Properties predicted by machine learning for known or invented materials (not calculations)

| compound | space group | case | theory | remark | result |
|---|---|---|---|---|---|
| C15H18N4 | P-1 | - | ML-DFT (r2SCAN) | - | mh* 8.8 m_e |
| Na8TlAgSn2Cl14 | P21/c | - | ML-r2SCAN+rVV10 | - | bulk modulus 26.1 GPa |
| ThMoSi2 | Pnma | - | ML-r2SCAN+rVV10 | - | G 79 GPa |
| ordered Hf0.5Zr0.5B2(011) surface | Immm | - | ML-DFT (r2SCAN) | - | hydrogen adsorption energy calculated with the r²SCAN functional -1.08 eV |
| Zn3TlAlO6 | R3m | - | ML-DFT (r2SCAN) | - | ion-clamped dielectric constant (r²SCAN) 4.47 |
| ZnFe7Si4O16 | I213 | - | ML-r2SCAN+U | without LO-TO splitting | highest optical phonon frequency at Γ 978 cm-1 |
| Nb4SbS8 | Pmma | - | ML-DFT (r2SCAN) | - | bulk modulus 65 GPa |
| OS | P-6m2 | - | ML-r2SCAN+rVV10 | - | CBM effective mass 1.05 m_e |
| HfNi2Ga on AlGaAs2(110) | - | - | ML-r2SCAN with HSE06 band edges | this method failed a lab check | n-type Schottky barrier 0.81 eV |
| BN | R3m | interstitial N | ML-hybrid DFT (HSE06) | further charges may be stable | (0/-) CTL above the VBM 2.54 eV |
| Ra2PaAmO6 | Fm-3m | - | ML-DFT (r2SCAN) | - | mh* 3.4 m_e |
| Ba7Eu16Co8PbO40 | R-3m | neutral Ba vacancy, Ba-rich | ML-r2SCAN+U | - | defect formation energy 5.92 eV |
| Rh2AuAs(001) surface | P21 | - | ML-r2SCAN+rVV10 | - | surface energy 1.54 J/m² |
| TaO2F (tantalum dioxyfluoride) | Im-3 | - | ML-DFT (r2SCAN) | - | heat of formation -3.24 eV/atom |
| ErHg2In | Fm-3m | - | ML-DFT (r2SCAN) | - | electrical resistivity at 300 K 25.6 μΩ cm |
| Gd/6H-SiC (000-1) interface | - | - | ML-r2SCAN with HSE06 band edges | this method failed a lab check; 4f levels left out | n-type Schottky barrier 2.05 eV |